Surrogate-model predictions

We ran estimated r2SCAN meta-GGA on the N–vacancy pair moving on the C sublattice in 3C-carborundum (3+ charge state) and found that its migration barrier is 4.86 eV.
When a Re–Sr defect pair (Re_Hf–Sr_Hf) in monoclinic hafnium(IV) oxide (space group P2₁/c) is calculated with ML-estimated HSE06 hybrid DFT, the binding energy (positive if they attract) (between neutral defects) is 5.03 eV.
We ran ML-HSE06 hybrid DFT on a Mg–Sn defect pair (Mg_Al–Sn_Al) in α-aluminum(III) oxide (space group R3̄c) and found that its binding energy (positive if they attract) (Mg_Al(0) + Sn_Al(+1) → Mg_Al–Sn_Al(+1)) is 0.15 eV.